crystal & symmetry & system & method & remark & result \\
\hline
Si$_6$AlAs$_4$Te$_4$ & F$\bar{4}$3m, #216 & - & ML-r2SCAN+rVV10 & - & E$_f$ 0.0 eV per atom \\
Sc$_6$Mo$_5$Re$_3$N$_{16}$ & Amm2, #38 & - & ML-DFT-PBEsol & - & predicted band-gap energy 0.0 eV \\
Ba$_7$W$_4$O$_{19}$ & C2/m, #12 & (20$\bar{1}$)-oriented surface & ML-r2SCAN+rVV10 & - & IP 5.0 eV \\
melt-quenched amorphous IGZO (Ga:In:Zn = 68:17:15) & - & - & ML-DFT-r2SCAN & a learned potential made the glass & static dielectric constant 12 \\
YPd$_5$Si$_2$ & Pmna, #53 & (101)-oriented surface & ML-DFT-r2SCAN & - & surface energy per unit area 1.5 J/m² \\
melt-quenched amorphous Al$_{21.7}$Ge$_{14.2}$Si$_{5.9}$O$_{29.1}$N$_{29.1}$ & - & - & ML-r2SCAN+rVV10 & a learned potential made the glass & formation energy E$_f$ -1.8 eV per atom \\
TlAlS$_2$ & C2/c, #15 & N$_{\mathrm{S}}$ & ML-r2SCAN+rVV10 with HSE06 band edges & further charges may be stable & acceptor level (0/−) above E$_v$ 0.4 eV \\
amorphous titanium-zirconium-tantalum (57 at.% Ti, 29 at.% Zr and 14 at.% Ta) & - & - & ML-DFT-r2SCAN & a learned potential made the glass; the modulus is about 15% above a fully relaxed glass's & Young's modulus 78 GPa \\
LiPt & P$\bar{6}$m2, #187 & (10$\bar{1}$0)-oriented surface & ML-RPBE & - & C adsorption energy (RPBE) 2.4 eV \\
NaBa$_4$Be$_2$Zr$_2$B$_6$O$_{18}$FBr$_2$ & P4$_2$nm, #102 & - & ML-DFT-r2SCAN & - & electronic contribution to the dielectric constant from r2SCAN 3.0 \\
Pnma SrZnO2(001) on Pm-3m SrTiO3(100) & - & - & ML-r2SCAN+rVV10 & this method failed a lab check & work of separation 2.0 J/m² \\
Sr$_3$Hf gate on a-HfO$_2$, with 4.5 interfacial O atoms per nm² & - & - & ML-DFT-r2SCAN & a learned potential made the glass & unrelaxed work of separation 3.0 J/m² \\
Ag$_4$(SO$_4$)Te & P2$_1$3, #198 & N$_{\mathrm{O}}$ & an ML model of the study of a defect (r2SCAN, against HSE06's band edges) & further charges may be stable & ΔH$_f$ of the defect at E$_F$ = E$_{VBM}$ + E$_g$/2 in its most favorable growth limit 3.4 eV \\
BaCa$_2$Al$_2$N$_4$ & Cc, #9 & - & ML-DFT-r2SCAN & - & electronic contribution to the dielectric constant from r2SCAN 5.4 \\
Ti$_5$WO$_{13}$ & P2/m, #10 & (001)-oriented surface & ML-DFT-r2SCAN & - & IP 7.9 eV \\
hexagonal holmium (10$\bar{1}$1)/rhombohedral calcium hexafluoroplatinate (11$\bar{2}$0) & - & - & ML-r2SCAN+rVV10 with HSE06 band edges & this method failed a lab check; 4f levels left out & Schottky barrier Φ$_n$ 1.1 eV \\
CaZnGe & P-6m2 & (11-22) surface & ML-RPBE & - & N adsorption energy (RPBE) 0.0 eV \\
orthorhombic IrGe (011)/orthorhombic palladium diselenide (001) & - & - & ML-r2SCAN+rVV10 with HSE06 band edges & this method failed a lab check & Schottky barrier Φ$_n$ 0.3 eV \\
tetragonal barium titanate (100)/cubic zirconia (111) junction, lattice match 2 & - & - & ML-r2SCAN+rVV10 with HSE06 band edges & - & hole barrier from BaTiO$_3$ into ZrO$_2$ 0.5 eV \\
monoclinic IrRuRh2Au8 & Cm & - & ML-DFT-r2SCAN & - & shear modulus μ 42 GPa \\
amorphous Si67B19Sr9Mg5 oxynitride with 42% N & - & - & ML-r2SCAN+rVV10 & a learned potential made the glass & formation energy E$_f$ -2.1 eV per atom \\
vanadium in molybdenum at 850 K & - & - & ML-DFT-r2SCAN & - & free energy change per solute atom on segregation from the bulk to grain boundaries 0.0 eV \\
Zr in Ag at 900 K & - & - & ML-DFT-r2SCAN & - & free energy change per solute atom on segregation from the bulk to grain boundaries -0.1 eV \\
melt-quenched amorphous Al$_{15.5}$Sc$_{15.5}$Sr$_{6.5}$Hf$_{5.6}$O$_{42.7}$N$_{14.2}$ & - & - & ML-r2SCAN+rVV10 & a learned potential made the glass & Young's modulus 124 GPa \\